## monoclinic Sr$_{2}$RbIO$_{6}$ [P2$_{1}$, #4]
ML-DFT (r2SCAN) results
effective mass of holes: 12.6 m_0

## ZnGa4SnCl8 [P21/c]
ML-r2SCAN+rVV10 results
effective mass of holes: 2.03 m_0

## monoclinic C$_{6}$H$_{3}$FeAl$_{2}$O$_{5}$ [C2/c, #15]
ML-r2SCAN+rVV10 results
effective mass of holes: 18.5 m_0

## orthorhombic Nd$_{3}$LaS$_{2}$O$_{4}$ [Pmmn, #59]
ML-DFT (r2SCAN) results
effective mass of holes: 1.18 m_0

## hexagonal FrCs$_{3}$Te$_{3}$H$_{2}$Pd$_{2}$ [P6$_{3}$/mmc, #194]
ML-r2SCAN+rVV10 results
effective mass of holes: 1.77 m_0

## monoclinic PuLaTl$_{2}$S$_{4}$ [P2/m, #10]
ML-r2SCAN+rVV10 results
effective mass of holes: 2.50 m_0

## tetragonal Cd$_{2}$ZnSrF$_{8}$ [I-4m2, #119]
ML-DFT (r2SCAN) results
effective mass of holes: 5.1 m_0

## hexagonal CoBO$_{3}$ [P6$_{3}$22, #182]
ML-DFT (r2SCAN) results
effective mass of holes: 3.6 m_0